Ni₉GeAs₂ (P4/mmm, #123) was studied in ML-r²SCAN, where its 650 nm reflectance equals 70.3 %.